{"formula": "CdO (cadmium oxide)", "sg": "P312", "case": "In_{Cd} center, in the growth environment that most promotes this defect", "xc": "ML-r²SCAN+rVV10 with HSE06 band edges", "remark": "further charges may be stable", "formation energy with the Fermi level at midgap [eV]": -1.4}
{"formula": "RbVF₃ (rubidium vanadium fluoride)", "sg": "P6₃/mmc", "case": "Fᵢ center, in the growth environment that most promotes this defect", "xc": "ML-r²SCAN with HSE06 band edges", "remark": "further charges may be stable", "formation energy with the Fermi level at midgap [eV]": 0.6}
{"formula": "Al₇Au₇GaPtTe₂₄", "sg": "P1̄", "case": "Vac_{Au} center, in the growth environment that most promotes this defect", "xc": "ML-r²SCAN with HSE06 band edges", "remark": "further charges may be stable", "formation energy with the Fermi level at midgap [eV]": 0.6}
{"formula": "MgIn₂SnAs₄ (magnesium indium tin arsenide)", "sg": "I4̄2m", "case": "Sᵢ center", "xc": "an ML model of the study of a defect (r²SCAN+rVV10, against HSE06's band edges)", "remark": "further charges may be stable", "ΔHf of the defect at EF = E_VBM + Eg/2 in its most favorable growth limit [eV]": 2.5}
{"formula": "GeP₂Se₆", "sg": "R3", "case": "Vac_{Se} center, in the growth environment that most promotes this defect", "xc": "ML-r²SCAN+rVV10 with HSE06 band edges", "remark": "further charges may be stable", "formation energy with the Fermi level at midgap [eV]": 0.8}
{"formula": "MgC20N2F28", "sg": "P-1", "case": "Na on Mg's site", "xc": "an ML model of the study of a defect (r²SCAN+rVV10, against HSE06's band edges)", "remark": "further charges may be stable", "ΔHf of the defect at EF = E_VBM + Eg/2 in its most favorable growth limit [eV]": -1.0}
{"formula": "GeHfK₂O₅", "sg": "Cmcm", "case": "N_{O} center, in the growth environment that most promotes this defect", "xc": "ML-r²SCAN+rVV10 with HSE06 band edges", "remark": "further charges may be stable", "formation energy with the Fermi level at midgap [eV]": 2.1}
{"formula": "CaTiO3", "sg": "R3c", "case": "Ge on Ti's site", "xc": "an ML model of the study of a defect (r²SCAN, against HSE06's band edges, with one trapped carrier's self-interaction removed)", "remark": "further charges may be stable", "ΔHf of the defect at EF = E_VBM + Eg/2 in its most favorable growth limit [eV]": 0.3}
{"formula": "Gd₃AlS₆ (gadolinium aluminum sulfide)", "sg": "Cmc2₁", "case": "Gd_{S} center, in the growth environment that most promotes this defect", "xc": "ML-r²SCAN with HSE06 band edges", "remark": "further charges may be stable", "formation energy with the Fermi level at midgap [eV]": 2.9}
{"formula": "SnPt₄Pb₇O₁₆ (tin platinum lead oxide)", "sg": "Pna2₁", "case": "Vac_{O} center", "xc": "an ML model of the study of a defect (r²SCAN, against HSE06's band edges)", "remark": "further charges may be stable", "ΔHf of the defect at EF = E_VBM + Eg/2 in its most favorable growth limit [eV]": 0.9}
{"formula": "Co₂NiO₄ (cobalt nickel oxide)", "sg": "C2/c", "case": "Vac_{O} center, in the growth environment that most promotes this defect", "xc": "ML-r²SCAN with HSE06 band edges", "remark": "further charges may be stable", "formation energy with the Fermi level at midgap [eV]": 1.8}
{"formula": "O₆Si₂Zr", "sg": "C2/c", "case": "Coᵢ center", "xc": "an ML model of the study of a defect (r²SCAN, against HSE06's band edges)", "remark": "further charges may be stable", "ΔHf of the defect at EF = E_VBM + Eg/2 in its most favorable growth limit [eV]": 1.6}
{"formula": "CdS (cadmium sulfide)", "sg": "F4̄3m", "case": "Kᵢ center", "xc": "an ML model of the study of a defect (r²SCAN, against HSE06's band edges)", "remark": "further charges may be stable", "ΔHf of the defect at EF = E_VBM + Eg/2 in its most favorable growth limit [eV]": 1.0}
{"formula": "AgGaSeTe", "sg": "I2₁2₁2₁", "case": "Hᵢ center", "xc": "an ML model of the study of a defect (r²SCAN+rVV10, against HSE06's band edges)", "remark": "further charges may be stable", "ΔHf of the defect at EF = E_VBM + Eg/2 in its most favorable growth limit [eV]": 1.6}
{"formula": "BaZn(CO3)Cl2", "sg": "P63/m", "case": "Fe on Zn's site, in the growth that favours it most", "xc": "ML-r²SCAN with HSE06 band edges", "remark": "further charges may be stable", "formation energy with the Fermi level at midgap [eV]": 0.4}
{"formula": "CuBC4N4", "sg": "P-43m", "case": "interstitial H", "xc": "an ML model of the study of a defect (r²SCAN, against HSE06's band edges)", "remark": "further charges may be stable", "ΔHf of the defect at EF = E_VBM + Eg/2 in its most favorable growth limit [eV]": 1.6}
{"formula": "BaCr₂O₈Te", "sg": "P2₁/c", "case": "Cr_{Te} center, in the growth environment that most promotes this defect", "xc": "ML-r²SCAN with HSE06 band edges", "remark": "further charges may be stable", "formation energy with the Fermi level at midgap [eV]": 1.3}
{"formula": "GeTe₄Zr", "sg": "Cmc2₁", "case": "F_{Te} center, in the growth environment that most promotes this defect", "xc": "ML-r²SCAN+rVV10 with HSE06 band edges", "remark": "further charges may be stable", "formation energy with the Fermi level at midgap [eV]": 1.4}
{"formula": "Ga₂GeMgN₄", "sg": "I4̄2m", "case": "Zn_{Ga} center, in the growth environment that most promotes this defect", "xc": "ML-r²SCAN with HSE06 band edges", "remark": "further charges may be stable", "formation energy with the Fermi level at midgap [eV]": 1.5}
{"formula": "InNbO₄ (indium niobate)", "sg": "Pnc2", "case": "Vac_{O} center, in the growth environment that most promotes this defect", "xc": "ML-r²SCAN with HSE06 band edges", "remark": "further charges may be stable", "formation energy with the Fermi level at midgap [eV]": 0.2}
{"formula": "SnO₂ (tin dioxide)", "sg": "P6₃mc", "case": "Hᵢ center, in the growth environment that most promotes this defect", "xc": "ML-r²SCAN+rVV10 with HSE06 band edges", "remark": "further charges may be stable", "formation energy with the Fermi level at midgap [eV]": -0.6}
{"formula": "Be₂Cl₄Se₂Si", "sg": "Ibam", "case": "Al_{Si} center", "xc": "an ML model of the study of a defect (r²SCAN+rVV10, against HSE06's band edges, with one trapped carrier's self-interaction removed)", "remark": "further charges may be stable", "ΔHf of the defect at EF = E_VBM + Eg/2 in its most favorable growth limit [eV]": 0.5}
{"formula": "ZnS", "sg": "F-43m", "case": "S vacancy, in the growth that favours it most", "xc": "ML-r²SCAN with HSE06 band edges", "remark": "further charges may be stable", "formation energy with the Fermi level at midgap [eV]": 2.1}
{"formula": "Sr3Ga2P4", "sg": "C2/c", "case": "Sr vacancy, in the growth that favours it most", "xc": "ML-r²SCAN with HSE06 band edges", "remark": "further charges may be stable", "formation energy with the Fermi level at midgap [eV]": 1.1}